Estimates, from a fitted model

# ML-estimated elastic constant C44 [GPa]; ML-estimated bulk modulus [GPa]; ML-estimated Young modulus [GPa]; ML-estimated indentation hardness [GPa]; ML-estimated thermal conductivity λ [W/(m K)]
Mo5GeB2 is 163 272 360 15.9 22.0
sodium thallium fluoride Na2TlF3 is 18.3 36.0 48 0.94 1.37
cobalt oxide Co0.8O0.2 is 58 169 170 3.76 17.6
scandium titanium oxide Sc2Ti2O7 is 91 195 260 11.0 3.24
BaLiBeI5 is 8.7 17.1 22 0.94 0.59
WNbV intermetallic is 59 238 180 5.3 50.0
TlTe2 is 13.5 23.9 30 0.68 0.69
yttrium iron oxide Y2FeO4 is 54 142 150 7.4 3.56